Surrogate-model predictions for real and hypothetical materials (not first-principles results).

We ran ML-r2SCAN+rVV10 on the (001) triclinic Er$_6$CoTcBr$_{13}$ surface [P1] and found that its surface energy γ is 0.2 J/m².

We ran ML-DFT (r2SCAN) on the (001) tetragonal CaRhIn$_6$ surface [P4/mmm] and found that its surface energy γ is 0.7 J/m².

When the (-132) triclinic Mg$_8$Zn$_3$GeS$_{12}$ surface [P1] is calculated with ML-DFT (r2SCAN), the surface energy γ is 0.5 J/m².

When the (20-1) surface of ScPdAu6 [C2/m] is calculated with ML-r2SCAN+rVV10, the surface energy γ is 1.4 J/m².

When the (110) surface of Hf9Cu4Ag [P4/mmm] is calculated with ML-DFT (r2SCAN), the surface energy γ is 2.0 J/m².

We ran ML-DFT-LDA on the (312) surface of Ti6RhGa [Pm-3] and found that its surface energy γ is 2.3 J/m².

We ran ML-r2SCAN+rVV10 on the (100) orthorhombic Na$_2$IrH$_5$ surface [Pnma] and found that its surface energy γ is 0.4 J/m².

When the (310) monoclinic Ca$_4$Co$_2$NiC$_5$ surface [C2/m] is calculated with ML-DFT (r2SCAN), the surface energy γ is 1.1 J/m².

When the (103) surface of BaCa4Mg [P4/mmm] is calculated with ML-r2SCAN+rVV10, the surface energy γ is 0.5 J/m².

When the (102) surface of Cu4SbSn [P21/m] is calculated with ML-DFT (r2SCAN), the surface energy γ is 0.7 J/m².

When the (01-1) triclinic ZrPt$_7$O$_{16}$ surface [P1] is calculated with ML-DFT (r2SCAN), the surface energy γ is 1.4 J/m².

We ran ML-r2SCAN+rVV10 on the (11-2) monoclinic RhV$_2$Te$_6$ surface [C2/m] and found that its surface energy γ is 0.4 J/m².

When the (010) orthorhombic Y$_2$Ge$_3$N$_4$ surface [P222$_1$] is calculated with ML-DFT (r2SCAN), the surface energy γ is 1.1 J/m².

When the (112) surface of V5GaSn2 [I4/mcm] is calculated with ML-DFT (r2SCAN), the surface energy γ is 1.7 J/m².

When the (010) orthorhombic KY$_4$Ge$_5$ surface [Cmcm] is calculated with ML-DFT (r2SCAN), the surface energy γ is 0.1 J/m².

When the (001) tetragonal Mn$_2$CuAgIr$_2$ surface [P-4] is calculated with ML-DFT (r2SCAN), the surface energy γ is 1.5 J/m².

When the (021) surface plane of Br1 O2 S1 Tl1 [Pmmn] is calculated with ML-r2SCAN+rVV10, the surface energy γ is 0.2 J/m².

We ran ML-DFT (r2SCAN) on the (131) surface of MnTa3Ga2 [Fmm2] and found that its surface energy γ is 2.4 J/m².

When the (11-20) hexagonal Rb$_2$K$_4$O surface [P-6m2] is calculated with ML-DFT (r2SCAN), the surface energy γ is 0.1 J/m².

We ran ML-DFT (r2SCAN) on the (11-20) surface of Re6CoB3 [P63mc] and found that its surface energy γ is 3.3 J/m².

When the (110) Ruddlesden–Popper Sr$_3$Sn$_2$O$_7$ surface [Cmc2$_1$] is calculated with ML-DFT (r2SCAN), the surface energy γ is 1.2 J/m².

When the (001) orthorhombic Sm$_4$Mg$_4$Ga$_5$Pt$_2$Rh$_6$ surface [Pnma] is calculated with ML-DFT (r2SCAN), the surface energy γ is 1.3 J/m².

We ran ML-r2SCAN+rVV10 on the (100) surface of Tb4InTe3 [I4/mmm] and found that its surface energy γ is 0.7 J/m².

We ran ML-DFT (r2SCAN) on the (001) tetragonal Tm$_5$Ni$_2$Bi surface [I4/mcm] and found that its surface energy γ is 0.8 J/m².